Surrogate-model predictions

When C15 NdPt$_{2}$ (100)/rhombohedral MoS$_{2}$ (0001) is calculated with surrogate r2SCAN+rVV10 (remark: this method failed a lab check: work of separation), the work per unit area to separate the interface into two free surfaces is 1.2 J/m2. When cubic TiRu (100)/cubic LaRu$_{2}$ (110) is calculated with surrogate r2SCAN+rVV10, the work per unit area to separate the interface into two free surfaces is 4.7 J/m2. When antifluorite Na$_{2}$Te (110)/monoclinic ZrS$_{3}$ (001) is calculated with surrogate r2SCAN+rVV10, the work per unit area to separate the interface into two free surfaces is 0.3 J/m2. We ran surrogate r2SCAN+rVV10 on cubic LaSn$_{3}$ (110)/orthorhombic Ta$_{5}$B$_{6}$ (010) and found that its work per unit area to separate the interface into two free surfaces is 2.5 J/m2. We ran surrogate r2SCAN+rVV10 on rhombohedral PdCoO$_{2}$ (01$\bar{1}$2)/orthorhombic KCuO$_{2}$ (110) (remark: this method failed a lab check: work of separation) and found that its work per unit area to separate the interface into two free surfaces is 0.5 J/m2. We ran surrogate r2SCAN+rVV10 on Pm-3m CoAl(110) on Fm-3m NaCl(100) (remark: this method failed a lab check: work of separation) and found that its work per unit area to separate the interface into two free surfaces is 0.3 J/m2. When tetragonal Zr$_{2}$Ni (110)/bcc Cs (110) is calculated with surrogate r2SCAN+rVV10, the work per unit area to separate the interface into two free surfaces is 0.7 J/m2. We ran surrogate r2SCAN+rVV10 on 1T'-MoTe$_{2}$ (001)/hexagonal LiO (0001) (remark: this method failed a lab check: work of separation) and found that its work per unit area to separate the interface into two free surfaces is 0.5 J/m2. We ran surrogate r2SCAN+rVV10 on Pm-3m VTc(110) on P4mm BaTiO3(100) (remark: this method failed a lab check: work of separation) and found that its work per unit area to separate the interface into two free surfaces is 2.5 J/m2. When monoclinic Pt$_{3}$Si (11$\bar{1}$)/β-Mo$_{2}$N (101) is calculated with surrogate r2SCAN+rVV10, the work per unit area to separate the interface into two free surfaces is 4.9 J/m2. We ran surrogate r2SCAN+rVV10 on Pm-3m YMg(100) on Fm-3m PbS(100) (remark: this method failed a lab check: work of separation) and found that its work per unit area to separate the interface into two free surfaces is 2.7 J/m2. We ran surrogate r2SCAN+rVV10 on fcc Pt (100)/antifluorite Ir$_{2}$P (110) and found that its work per unit area to separate the interface into two free surfaces is 4.2 J/m2. When fcc Co (111)/hexagonal SrIn$_{2}$P$_{2}$ (0001) is calculated with surrogate r2SCAN+rVV10 (remark: this method failed a lab check: work of separation), the work per unit area to separate the interface into two free surfaces is 2.2 J/m2. When orthorhombic Pb$_{2}$OClF (010)/cubic RbGeI$_{3}$ (110) is calculated with surrogate r2SCAN+rVV10, the work per unit area to separate the interface into two free surfaces is 0.2 J/m2. When Os(0001) on Ta-ended Ta2N(10−11) (ε-Fe2N structure) is calculated with surrogate r2SCAN+rVV10 (remark: this method has passed no lab check, and failed one on pairs that react), the reversible work per unit area to separate the interface into two free surfaces is 5.5 J/m2. We ran surrogate r2SCAN+rVV10 on orthorhombic SrSn (001)/orthorhombic Zr$_{3}$AlN (001) and found that its work per unit area to separate the interface into two free surfaces is 2 J/m2. When R-3m Bi4Se3(0001) on Pm-3m ScAl3(111) is calculated with surrogate r2SCAN+rVV10, the work per unit area to separate the interface into two free surfaces is 0.8 J/m2. When perovskite YCrO$_{3}$ (100)/pyrochlore Lu$_{2}$Sn$_{2}$O$_{7}$ (110) is calculated with surrogate r2SCAN+rVV10, the work per unit area to separate the interface into two free surfaces is 1.5 J/m2. We ran surrogate r2SCAN+rVV10 on P21/c MoO2(010) on R-3m Bi3Se4(0001) and found that its work per unit area to separate the interface into two free surfaces is 0.3 J/m2. When hexagonal PtSn (10$\bar{1}$0)/hexagonal Hf$_{5}$Si$_{3}$ (10$\bar{1}$0) is calculated with surrogate r2SCAN+rVV10, the work per unit area to separate the interface into two free surfaces is 3.2 J/m2. We ran surrogate r2SCAN+rVV10 on Pnma PdSi(101) on P6/mmm YSi2(11-20) and found that its work per unit area to separate the interface into two free surfaces is 2 J/m2. When CaCu5-type YCo$_{5}$ (10$\bar{1}$0)/X$_{1}$-La$_{2}$SiO$_{5}$ (10$\bar{1}$) is calculated with surrogate r2SCAN+rVV10 (remark: this method failed a lab check: work of separation), the work per unit area to separate the interface into two free surfaces is 1.3 J/m2. We ran surrogate r2SCAN+rVV10 on a Pb (111)/NaF (110) stack (remark: this method failed a lab check: a work of adhesion's change between two substrates) and found that its reversible work per unit area to separate the interface into two free surfaces is 0.3 J/m2. When a TiAl (101)/NbB (111) stack is calculated with surrogate r2SCAN+rVV10 (remark: this method has passed no lab check, and failed one on pairs that react), the reversible work per unit area to separate the interface into two free surfaces is 4 J/m2.